| Compound | Symmetry | Theory | Abbe number |
|---|---|---|---|
| Ca3SrO4 | Cmmm | ML-r2SCAN shifted to the HSE06 gap | 41.5 |
| hexagonal CaAl2O4 | #182 | ML-r2SCAN shifted to the HSE06 gap | 59.6 |
| tetragonal Rb2KMnF6 | #87 | ML-r2SCAN+U shifted to the HSE06 gap | 74 |
| monoclinic CdAl2Br8 | #12 | ML-r2SCAN+rVV10 shifted to the HSE06 gap | 30.4 |